Within ML-HSE06, BaAuSeF in Cmme is found to have an index of refraction (n) of 2.3.